Estimates from a network trained on simulations for known or invented materials (not calculations)

When monolayer PtS2 on Ru(10-11) is calculated with ML-r2SCAN+rVV10 with HSE06 band edges (remark: this method failed a lab check), the electron barrier is 1.42 eV.

We ran ML-r2SCAN+rVV10 on RbK2RhH6 (P-1) and found that its hole mass is 37 m_e.

When the (102) face of Zr<sub>3</sub>O<sub>5</sub>(O<sub>2</sub>) (P2<sub>1</sub>/m, No. 11) (from the bulk band edges) is calculated with ML-r²SCAN, the ionization potential is 6.66 eV.

We ran ML-DD-r2SCANH with spin-orbit coupling on MgGeAsP (P-1) and found that its estimated band gap is 1.82 eV.

When a film of Ti<sub>3</sub>Rh<sub>5</sub> on AlGaN<sub>2</sub> (000-1) is calculated with ML-r²SCAN, the interface energy is 1.69 J/m².

We ran an ML model of a dielectric-dependent hybrid with spin–orbit coupling on the CaSnO<sub>3</sub>–KTa<sub>0.75</sub>Nb<sub>0.25</sub>O<sub>3</sub> heterointerface on KTa<sub>0.25</sub>Nb<sub>0.75</sub>O<sub>3</sub>(001) (remark: this method failed a lab check) and found that its hole barrier from the first layer into the second is -0.64 eV.

When melt-quenched amorphous (ZnO)<sub>0.46</sub>(WO<sub>3</sub>)<sub>0.24</sub>(GeO<sub>2</sub>)<sub>0.16</sub>(SiO<sub>2</sub>)<sub>0.14</sub> is calculated with ML-r²SCAN (remark: a learned potential made the glass), the static dielectric constant is 9.7.

We ran ML-HSE06 with spin–orbit coupling on the In<sub>0.6875</sub>Ga<sub>0.3125</sub>As–GaAs<sub>0.0625</sub>Sb<sub>0.9375</sub> heterointerface on GaAs<sub>0.25</sub>Sb<sub>0.75</sub>(001) (remark: this method failed a lab check) and found that its electron barrier from the first layer into the second is 0.85 eV.